# Properties predicted by machine learning for materials that may not exist

When Ca₂Ir₄MgRh₈Ti₂₄ in #139 is calculated with ML-r²SCAN, the Drude plasma frequency is 2.27 eV. We ran ML-r²SCAN on Al₄BaSr₂ in #71 and found that its Drude plasma frequency is 2.60 eV. We ran ML-r²SCAN on IrTiV₂ in #216 and found that its Drude plasma frequency is 4.14 eV. We ran ML-r²SCAN on Ca2Ni3Ag in R-3m and found that its Drude plasma frequency is 3.66 eV. When CoGeIrTiY₂ in #43 is calculated with ML-r²SCAN, the Drude plasma frequency is 1.91 eV. We ran ML-r²SCAN on CaLaYSc in Amm2 and found that its Drude plasma frequency is 1.73 eV. When Au₆GaZn₅ in #65 is calculated with ML-r²SCAN, the Drude plasma frequency is 8.38 eV. We ran ML-r²SCAN on SiSn3Ge4 in I-42d and found that its Drude plasma frequency is 1.26 eV. We ran ML-r²SCAN on Fe₆LaSr₅V₂Zn₆ in #65 and found that its Drude plasma frequency is 2.17 eV. When Y3ScMn3Co6P8 in P3 is calculated with ML-r²SCAN, the Drude plasma frequency is 1.43 eV. We ran ML-r²SCAN on Hf₆Ir₅Mo in #65 and found that its Drude plasma frequency is 4.63 eV. We ran ML-r2SCAN, from the Fermi surface on Ge₃In₂N₁₁Ti₁₂ in #2 and found that its mean free-carrier plasma frequency ωpl is 2.82 eV. When AlW₂ in #139 is calculated with ML-r²SCAN, the Drude plasma frequency is 5.22 eV. We ran ML-r²SCAN on Cr₁₀La₆P₂₇Rh₃₆ in #174 and found that its Drude plasma frequency is 1.29 eV. When Hf2Ti4C3S3 in C2/c is calculated with ML-r²SCAN, the Drude plasma frequency is 2.65 eV. We ran ML-r2SCAN+rVV10 on Ni₂PSr₆ in #47 and found that its Drude plasma frequency is 1.80 eV.